# ML estimates for real and hypothetical materials

Crystal	Symmetry	Functional	Result
La₃Mg₂VO₉	C2/m	ML-HSE06	estimated least direct gap 3.2 eV
La₃Zr₂PN₆	C2/m	ML-r²SCAN	reflectance (dip in reflectance) 24 %
Zr₃GeAs₂	Immm	ML-r²SCAN	interband ε2 (1.5 eV) 10
ZrAu₉	C2/m	ML-r²SCAN	interband ε2 (5 eV) 6.4
CuP₂	P2₁/c	ML-DD-r2SCANH with spin-orbit coupling	excess of the least direct gap over the band gap by DD-r2SCANH 0.08 eV
Y₂CoRhO₆	P2₁/c	ML-r2SCAN+U	distance to the next conduction band of its spin 0.0 eV
Y4Co4Sn	C2/m	ML-r²SCAN	longitudinal sound speed 4.4 km/s
PrBr₃	P6₃/m	ML-r2SCAN+rVV10	electron mass (in the ab plane) 2.0 m_e
C₁₂H₁₂Cl₂CoO₂	P1̄	ML-HSE06	estimated least direct gap 3.7 eV
Ta₂FeP	P2₁/m	ML-r²SCAN	largest spin moment within a sphere 1.6 μB
Sr₂HfAg	P2₁/m	ML-r²SCAN	reflectance (650 nm) 55 %
Ta₂Al₂Co₅Ge₁₂	C2/m	ML-r²SCAN	rms Fermi velocity 3.3 ×10⁵ m/s